# A fitted model's guesses (not calculations)

We ran ML-hybrid DFT (HSE06) on the (11-20) surface of SrPdWO6 (P312) (from the bulk band edges) and found that its E_vac − E_VBM is 8.06 eV.
We ran ML-RPBE on orthorhombic ZrCaO3 (1 0 0) (Pnma) and found that its hydrogen adsorption energy calculated with the RPBE functional is 1.04 eV.
We ran ML-r²SCAN+rVV10 on monoclinic InBi2K3S6 (C2/m) and found that its isotropic average of the lattice thermal conductivity tensor at 300 K without isotopic disorder (phonon Boltzmann equation, r2SCAN meta-GGA) is 1.55 W/m·K.
We ran ML-r²SCAN+rVV10 with HSE06 band edges on bixbyite-type In2O3(110) with a Ta(110) overlayer and found that its electron barrier height is -0.61 eV.
When the In0.125Ga0.875P–In0.5Ga0.5As0.8125P0.1875 heterointerface (substrate: GaAs(001)) is calculated with ML-HSE06 with spin–orbit coupling (remark: this method failed a lab check), the electron barrier from the first layer into the second layer is -0.40 eV.
We ran ML-DFT (r2SCAN) on rhombohedral InZn2Au4 (R-3m) and found that its plasma frequency ω_p is 7.40 eV.
We ran ML-DFT (r2SCAN) on a dilute Bi solute in Ag (Fm-3m) and found that its heat of solution with respect to the pure elemental solute is 0.58 eV.
When hexagonal PtSb(10-11) deposited on cubic CuI(100) is calculated with ML-r²SCAN+rVV10 with HSE06 band edges (remark: this method failed a lab check), the electron barrier height is 1.93 eV.
We ran ML-DFT (r2SCAN) on the (8-3-52) surface of MnSc3O6 (R-3) and found that its E_vac − E_VBM is 4.42 eV.
We ran ML-r²SCAN+rVV10 on a neutral S vacancy in Sr2SiS4 (P21) (S-rich) and found that its defect formation energy is 3.01 eV.
When Pb3H2Ge2O6 (P3) is calculated with ML-r²SCAN+rVV10, the ΔH_f is -1.31 eV per atom.
We ran an ML model of the study of adsorption in HSE06 (starting from r²SCAN's structures) on the (331) surface of MoMnRuAl (F-43m) and found that its E_ads(O) from HSE06 is -1.40 eV.